| Formula | Symmetry | Functional | Fermi-surface rms average of vF [×10⁵ m/s] |
|---|---|---|---|
| Hf3RuZn2 | P4/mmm | ML-DFT (r2SCAN) | 4.17 |